Surrogate-model predictions

Q: What does ML-predicted HSE06 give for the cadmium-germanium pair (Cd_Al–Ge_Al) in corundum (Al2O3)?
A: The binding energy (positive if they attract) (Cd_Al(-1) + Ge_Al(+1) → Cd_Al–Ge_Al(0)) is 0.63 eV.